Estimated by a model fitted to DFT

ML-estimated r2SCAN+rVV10 run on Mo2GaC(10-12) on top of TaB(010) finished: work of separation per unit area = 4.5 J/m2